Throughout this document, values are a machine-learned model's estimates of what the named functional would produce, not calculations or measurements. Some random noise has been added.

As for silver substituting for silicon neighboring tantalum in an interstitial position in zinc-blende Si0.5Ge0.5 (alloy in an ordered configuration), the binding energy of the complex (neutral pair from neutral constituents, energy cost of separating the pair) with estimated HSE06 comes out at 1.98 eV.
Based on estimated HSE06, the binding energy (positive = bound) for neutral pair from neutral constituents for interstitial Al next to interstitial B in diamond cubic Si (Fd-3m) is estimated at 2.0 eV.
Method: estimated HSE06; property: complex binding energy (neutral defects, positive = bound); structure: the Pd-Sb pair (Pd_{Si}–Sb_{Ge}) in zincblende SiGe (compositionally ordered alloy); value: 1.75 eV.
Applied to a silicon–nickel defect pair (Si(Ge)–Ni(i)) in diamond-cubic germanium, estimated HSE06 gives the pairing energy (isolated defects minus complex) for neutral pair from neutral constituents as 0.30 eV.
